Estimates from a network trained on simulations (not calculations).

When amorphous Si₀.₅₇Ta₀.₄₃O₂.₂₁ is calculated with an ML model of a learned potential, the dens. is 4.20 g/cm³.
When the interface between Sb(0001) and MgO(110) is calculated with ML-r2SCAN+rVV10 with HSE06 band edges, the n-type barrier height is 3.89 eV.
When Cu3NbTe2S2 (Cmm2) is calculated with ML-HSE06 hybrid DFT, the estimated band-gap energy is 1.73 eV.
When a 4H-SiC channel with an a-Si₀.₉Er₀.₁O₁.₆₇N₀.₁₉ dielectric is calculated with ML-r2SCAN with hybrid band edges (remark: a learned potential made the glass; this method failed a lab check; 4f levels left out), the ΔEc (barrier for electrons) is 2.59 eV.
When the (32-1) surface of TaCu2Au15Pd2 (C2/m) is calculated with an ML model of the study of adsorption in HSE06+D4 (starting from r2SCAN's structures), the energy change on oxygen adsorption using the HSE06 hybrid functional with Grimme's D4 dispersion is -0.32 eV.
When Al₄₇GaGe₂₃H (Pm, no. 6) is calculated with ML-r2SCAN meta-GGA, the shear modulus G is 44.0 GPa.
We ran ML-r2SCAN+rVV10 on the (10-2) surface of LaLu2CrO8 (P2/c) (from the bulk band edges) and found that its ionisation energy is 6.32 eV.
We ran ML-r2SCAN+rVV10 on C10H8CuN2O6AsV (P-1) and found that its formation energy from the elements is -0.51 eV/atom.
We ran ML-r2SCAN meta-GGA on amorphous SiO2/HfO2 with an oxide layer of 75% Lu and 25% Mo (remark: a learned potential made the glass; this method failed a lab check; the HfO2 is largely crystalline) and found that its Vth shift is -0.153 V.
We ran ML-HSE06 hybrid DFT on NaSbSe₂ (R3̄m, no. 166) and found that its estimated band-gap energy is 1.18 eV.
We ran ML-HSE06 + SOC on the AlP₁₋ₓSbₓ (x = 0.125)/GaAs₁₋ₓSbₓ (x = 0.25) heterojunction, coherently strained to (001)-oriented GaAs (remark: this method failed a lab check) and found that its conduction band offset Ec(GaAs₀.₇₅Sb₀.₂₅) − Ec(AlP₀.₈₇₅Sb₀.₁₂₅) is 0.31 eV.
We ran ML-r2SCAN meta-GGA on ordered Al₀.₄Ga₀.₆ (I4/mmm, no. 139) and found that its estimated band-gap energy is 0.00 eV.